We used a machine-learned model to estimate what the named method would give for every value below; these are not calculations or measurements. Some random noise has been added.

The ML-predicted HSE06 number for the neutral-state binding energy of F substituting for P and an interstitial Au atom side by side in zinc-blende GaP is 3.2 eV.
Within ML-predicted HSE06, the defect-defect binding energy for the nearest-neighbour configuration of Ru at a site normally held by Ge and a single Cr interstitial in SiGe, ordered as zinc blende (the real alloy is random) (remark: all defects neutral) comes to 1.1 eV.
The ML-predicted r2SCAN+rVV10 functional places the separation energy per unit area (after relaxation, impurity kept on the side that minimizes the energy) for Cd(0001)/SiC(110) (zinc blende structure) with 1.05 ML of S between film and substrate (remark: this method failed its lab check) at about 1.2 J/m2.
System: the Ru(0001)-on-andalusite-type Al2SiO5(001) interface carrying S at an areal density of 7.4 nm^-2 (remark: this method failed a lab check: a work of adhesion's change between two substrates); functional: ML-predicted r2SCAN+rVV10; separation energy per unit area (after relaxation, impurity kept on the side that minimizes the energy): 0.5 J/m².
[ML-predicted r2SCAN+rVV10] The relaxed work of separation (impurity left on the energetically preferred surface) for Al(111) bonded to TiSi-ended Ti5Si3(0001) (Mn5Si3 structure) with 12.5 atoms of O per square nanometre in between (remark: this method has passed no lab check, and failed one on pairs that react) is 1.87 J/m2.
The ML-predicted HSE06 functional places the pairing energy (isolated neutral defects minus neutral pair, positive if bound) for SiGe, ordered as zinc blende (the real alloy is random) containing B at an interstitial site and substitutional P on the Si site as nearest neighbours at about 1.63 eV.
Result for Ni at an interstitial site at an interface site in the Ir2Si/Ge(110) stack (remark: an idealized interface), ML-predicted r2SCAN level, segregation energy (minimum dopant energy over interface sites minus its energy within the semiconductor): about -1.67 eV.
For reference, the ML-predicted HSE06 neutral-pair binding energy for Si at a site normally held by S paired with the Sr_Mo substitutional defect at nearest-neighbour distance in bulk 2H-MoS2 is 1.17 eV.
Method: ML-predicted HSE06; property: neutral-state binding energy; structure: the nearest-neighbour configuration of Se substituting for O and the S_O substitutional defect in tetragonal SrTiO3; value: 0.2 eV.
The ML-predicted r2SCAN prediction for the interface segregation energy (referenced to the dopant inside the semiconductor, negative if the best interface site attracts it) of interstitial Cl at the interface of SiGe3(001) with an overlayer of amorphous SiO2 (remark: an idealized interface; a learned potential made the glass) is -2.69 eV.
The relaxed separation work (lower of the values for leaving the impurity on the film or on the substrate) obtained with ML-predicted r2SCAN+rVV10 for the Nb(110)/TiO2-ended BaTiO3(001) (cubic perovskite structure) interface after the addition of Mg at a coverage of 1 ML (remark: this method failed a lab check: a work of adhesion's change between two substrates) is about 1.9 J/m2.
The ML-predicted HSE06 result for the complex binding energy (sum of the two neutral formation energies minus that of the neutral pair) of Ta at a site normally held by Te paired with the V_Mo defect at nearest-neighbour distance in monolayer MoTe2 is 3.0 eV.
We consider an interface between VH2 and Si(001) containing one Al atom in place of a host Si atom (remark: an idealized interface), for which the ML-predicted r2SCAN segregation energy is -1.3 eV.
This section concerns the first-neighbour pair formed by the Fe interstitial and the Br-on-O substitution in wurtzite BeO, whose binding energy (neutral pair relative to its separate neutral parts, positive if bound) in ML-predicted HSE06 is about -0.6 eV.
